{"compound": "La5MgSi2", "space_group": "I4/mcm, #140", "method": "ML-r2SCAN", "E_f [eV atom⁻¹]": -0.45}
{"compound": "Cu3Au12Mg", "space_group": "P6_122, #178", "method": "ML-r2SCAN", "E_f [eV atom⁻¹]": -0.10}